Estimates, from a fitted model

# ML-estimated band gap [eV]; ML-estimated thermal conductivity [W m⁻¹ K⁻¹]; ML-estimated average atomic volume [Å³]; ML-estimated static relative permittivity
tetragonal Y2SmBrO4 (P4/mmm): 4.71, 2.96, 17.00, 13.9
Mg2Cr0.05In1.95Se5: 2.05, 2.07, 25.8, 11.1
Li0.735Na0.015Mn0.125TaO3: 3.10, 2.48, 11.09, 32.5
DyIn3Se6: 1.08, 0.70, 26.0, 20.2
tetragonal Ti9MnO20 (P42/mnm): 2.73, 5.2, 10.38, 110
RhGaMgO4: 2.65, 7.2, 10.66, 9.2
CeNaSe3: 1.58, 1.10, 27.2, 14.4
Pr2CCl2: 0.50, 2.33, 24.4, 18.1
SnSiS3: 2.56, 1.71, 24.0, 13.2
BiInRb3Br9: 2.58, 0.268, 36.2, 11.6
CrV2TaMgO10: 2.03, 2.73, 12.88, 11.6
Fe3P0.95As0.05O7: 2.60, 4.93, 11.54, 11.3
Ga0.8Sb1.2Te0.15: 0.61, 2.84, 28.6, 20.5
TaK3O4: 4.66, 1.65, 18.56, 8.0
Pb3Cu2Tl2SrS7: 1.01, 0.52, 24.1, 40.1
ZrAs2C3NClO6: 4.00, 2.61, 18.35, 8.3
CrSn0.94Ge0.06S3: 0.93, 1.39, 20.1, 19.5
BeSiP2: 2.02, 65, 16.54, 10.2
RbMn0.56Zn0.44As: 1.06, 1.42, 27.8, 12.1
AlLiSr2S4: 3.93, 1.94, 22.3, 11.1
TaGaZn2N4: 3.04, 9.2, 12.36, 11.3
HgS0.96O0.04: 1.70, 0.74, 23.9, 18.5
Ge0.61Sn0.39Te: 0.50, 0.99, 29.1, 51
Sr0.4Fe0.6O: 1.66, 3.03, 13.04, 15.8